Machine-learning estimates, not calculations

h-BN [P63/mmc], Cu on B's site next to interstitial Fe by surrogate HSE06 (remark: shallow levels aren't counted) → transition level below conduction band (+1/0) 4.07 eV
monoclinic ordered Hf0.5Zr0.5O2 [Pc], Zn_Hf-Zn_Hf associate, compositionally ordered alloy by ML-estimated HSE06 → binding energy (positive if they attract) (Zn_Hf(-1) + Zn_Hf(0) → Zn_Hf–Zn_Hf(-1)) 1.13 eV